# Predictions of a model fitted to DFT for known or invented materials (not calculations)

| compound | symmetry | method | result |
|---|---|---|---|
| RuOCl₂ | Immm | ML-r2SCAN+rVV10 and HSE06 | refractive index 3.55 |
| Ag₂SbF | P4/mmm | ML-DFT (r2SCAN) | states at Fermi level 0.260 per eV per atom |
| MgPd5In2 | I4/mmm | ML-DFT (r2SCAN) | plasmonic quality −ε1/ε2 at 633 nm 0.62 |
| Sr₂Si₄Sn₃Ge | P4̄m2 | ML-DFT (r2SCAN) | lowest plasma frequency 1.53 eV |